Output of a DFT surrogate for possibly hypothetical materials (not simulated directly).

Co9La4Si2 (#164)
functional: ML-r2SCAN+rVV10
N(EF): 0.60 per eV per atom

K2Al2TeS3 (C2)
functional: ML-r2SCAN+rVV10
effective mass of holes in the c direction: 1.69 m0

MgCu6Si4 (I4mm)
functional: ML-r²SCAN
ε2 at 0.5 eV excluding the intraband (Drude) term: 88

TiNi5Al (P4/mmm)
functional: ML-r²SCAN
ε2 at 1.5 eV excluding the intraband (Drude) term: 44.8

AlCu4MgP3Ru4Si3 (#40)
functional: ML-r²SCAN
TD: 482 K

Au2Cd3Tc (#65)
functional: ML-r²SCAN
E: 90 GPa

O6SbSr2Y (#159)
functional: ML-r2SCAN shifted to the HSE06 gap
birefringence (λ = 589 nm): 0.0156

N6SiSr7 (#60)
functional: ML-r2SCAN + SOC
k-linear conduction-band spin-splitting coefficient: 0.0000 eV Å